Values estimated by a neural network for materials that may not exist

ML-DFT-HSE06 run on H10C11IO4 (P2_1) finished: predicted band gap = 3.36 eV
ML-DFT-HSE06 run on BaLuAgSe3 (Cmcm) finished: predicted band gap = 2.10 eV
ML-DFT-HSE06 run on C12H8P8 (P-1) finished: predicted band gap = 2.93 eV
an ML model of an optimally tuned hybrid with spin-orbit coupling run on Cs2Cr2(SeO3)(ZrO3)I4 (Pm) finished: predicted band gap = 3.09 eV